Machine-learning estimates for materials that may not exist

formula  space group  method  free-carrier plasma frequency [eV]
La6CoIr2  P21/c  ML-r²SCAN  2.00
Al6In2GeB  C2  ML-r²SCAN  5.42
SrYIn4  C2/c  ML-r²SCAN  3.49
orthorhombic Ir2Pt4Zn3  Cmce, No. 64  ML-r²SCAN  3.44
Mg4Mn3Ga3  P63/mmc  ML-r²SCAN  2.82
rhombohedral TiRu9Rh16  R3m, No. 160  ML-r²SCAN  5.41
tetragonal Sc7GaCo6Sb6  P4mm, No. 99  ML-r²SCAN  1.95
orthorhombic CuCoGa  Imma, No. 74  ML-r²SCAN  3.81
Sr3Al8Br  R-3m  ML-r²SCAN  3.78
tetragonal Ca5Ge3  I4/mcm, No. 140  ML-r²SCAN  1.16
BaCu9Ge3  F-43m  ML-r²SCAN  3.84
orthorhombic CaPt5Ac2  Immm, No. 71  ML-r²SCAN  3.25
tetragonal Ni6BP2  I4/mmm, No. 139  ML-r²SCAN  4.25
monoclinic Mo2PdS6  C2/m, No. 12  ML-r2SCAN+rVV10  1.00
monoclinic La5Rh2Al5  C2/m, No. 12  ML-r²SCAN  2.54
Sc5O2N3  Immm  ML-r²SCAN  5.09
trigonal Ge3Se2S  P-3m1, No. 164  ML-r2SCAN+rVV10  1.06
orthorhombic CuMnZrS4  Imma, No. 74  ML-r²SCAN  1.60
rhombohedral Mg8Ga2Ag3Au  R-3m, No. 166  ML-r²SCAN  5.40
rhombohedral La3Pr2Zn5Ga10  R-3, No. 148  ML-r²SCAN  3.11
La3Zn4Si4  Immm  ML-r²SCAN  3.04
orthorhombic Mn3Mo4  C222, No. 21  ML-r²SCAN  2.85
monoclinic Sc6Nb2Te3Se  C2/m, No. 12  ML-r²SCAN  2.03
tetragonal MgCu2P2  I4/mmm, No. 139  ML-r²SCAN  4.29